Estimated by a model fitted to DFT

Within estimated hybrid DFT (HSE06), P on O's site next to Y on Al's site in alpha-Al2O3 (R-3c) is found to have a pairing energy ((P(O)–Y(Al)) (q = 0) from P(O) (q = 0) + Y(Al) (q = 0), positive if bound) of 0.22 eV.
Within estimated hybrid DFT (HSE06), Mo(Sr)–Li(i) in antiferrodistortive SrTiO3 (remark: shallow levels aren't counted) is found to have an E(3+/2+) - E_VBM of 2.45 eV.
Within ML-hybrid DFT (HSE06), Zr(Al)–Ni(i) in wurtzite AlN (P63mc) is found to have a pairing energy (Fermi level at the conduction band minimum, positive if bound) of 0.91 eV.
Within ML-hybrid DFT (HSE06), Mg(W)–F(i) in 2H-WSe2 (remark: shallow levels aren't counted) is found to have an E(2-/3-) - E_VBM of 1.18 eV.
W diffusing interstitially in 4H-SiC (singly positive) was studied in ML-DFT (r2SCAN), where its migration barrier equals 2.58 eV.
Within surrogate hybrid DFT (HSE06), Ga(Hf)–In(Zr) in monoclinic ordered Hf0.5Zr0.5O2 (Pc) (an ordered alloy) is found to have a pairing energy ((Ga(Hf)–In(Zr)) (q = -4) from Ga(Hf) (q = -3) + In(Zr) (q = -1), positive if bound) of -0.22 eV.
V(O)–Be(i) in orthorhombic HfO2 (Pca21) was studied in ML-hybrid DFT (HSE06), where its pairing energy ((V(O)–Be(i)) (q = +4) from V(O) (q = +2) + Be(i) (q = +2), positive if bound) equals -0.43 eV.
As(Ga)–Be(Ga) in zinc-blende GaAs (F-43m) was studied in ML-estimated hybrid DFT (HSE06), where its pairing energy ((As(Ga)–Be(Ga)) (q = -1) from As(Ga) (q = 0) + Be(Ga) (q = -1), positive if bound) equals 0.07 eV.